In2AlP3 in I-4m2 | ML-r²SCAN+rVV10 and r²SCAN | hole Frohlich coupling: 0.33
triclinic Ag17C19NO3 in P-1 | ML-r²SCAN+SOC | conduction spin splitting coefficient α: 0.0000 eV Å
trigonal Ba2PdRb6 in P-3m1 | ML-r²SCAN+rVV10 | universal anisotropy index: 2.16
orthorhombic Ca7Ru24Sn16Sr in Pmc21 | ML-DFT-r2SCAN | reflectance (550 nm): 48.4 %
Al2SiS in P1 | ML-DFT-r2SCAN | elastic constant (C44): 44.3 GPa
Ba9MgAg3F26 in Pca21 | ML-r²SCAN shifted to the HSE06 gap | onset of direct absorption at 1 per μm: 2.38 eV
orthorhombic As4SbSr3 in Immm | ML-r²SCAN+rVV10 | transverse sound speed: 2.38 km/s
trigonal GeP4SiSr2 in P312 | ML-DFT-r2SCAN | largest longitudinal g: 60 mV m/N
orthorhombic AlB3Ru4 in Pmmm | ML-DFT-r2SCAN | transverse sound speed: 4.13 km/s
Fm-3m KF(100) on P-3m1 La2O2Se(0001) | ML-r²SCAN+rVV10 | shortest distance across: 2.55 Å
triclinic CrNaO12V4 in P-1 | ML-r²SCAN+U | vibrational free energy (600 K): -34 meV/atom
cubic MgO12Sb3V4 in Im-3m | ML-DFT-r2SCAN | volume: 12.0 Å³ per atom